Crystal; Space group; Case; Theory; Remark; Result
Zn6Co3Ge2Au6; P4mm; -; ML-r²SCAN; -; elastic shear modulus 28.9 GPa
MoSrBa2O6; Fm-3m; barium–strontium anti-site defect pair, charge: 0; ML-r²SCAN; -; energy cost of swapping two nearby atoms 1.57 eV
junction between In0.125Al0.625Ga0.25N and Ga0.6875Al0.3125N, (0001) orientation, at the in-plane lattice constant of ZnO; -; -; ML-HSE06 with spin–orbit coupling; this method failed a lab check; valence band offset of In0.125Al0.625Ga0.25N with respect to Al0.3125Ga0.6875N -0.13 eV
glassy As61Te11Se28; -; -; ML-r2SCAN+D3; a learned potential made the glass; per-atom formation energy 0.07 eV per atom
Cs8C3Se4N9; P21/c; -; ML-r2SCAN+rVV10; -; average electron effective mass 7.9 m_0
glassy Ge11As17Se72; -; -; ML-r2SCAN+rVV10; a learned potential made the glass; mass per unit volume 4.26 g/cm3
Rh9Cu3Mg2Sr4; Amm2; -; ML-r²SCAN; -; elastic shear modulus 40.9 GPa
Co3NiBi8O16; P-1; Ni migration by the vacancy mechanism, charge: 2, path: the easiest; ML-r2SCAN+U on a learned potential's paths; -; E_mig 2.24 eV
LiBa3; P4/mmm; -; ML-r²SCAN; -; B0 9.0 GPa
glassy (B2O3)0.72(La2O3)0.22(Al2O3)0.06; -; -; ML-r2SCAN+rVV10; a learned potential made the glass; energy of formation ΔEf -2.92 eV per atom
aluminum arsenide (110) (F-43m) on lanthanum disilicate (001) (P21/c); -; -; ML-r2SCAN+rVV10 with HSE06 band edges; -; valence band offset of AlAs with respect to La2Si2O7 3.26 eV
Fe3Li3KF10; C2; -; ML-r2SCAN+U; -; effective hole mass 45 m_0